| Formula | Space group | Method | Estimated minimum direct band gap with spin-orbit coupling [eV] |
|---|---|---|---|
| Ca6Sb2PN | P21/c | ML-hybrid DFT (HSE06) | 1.53 |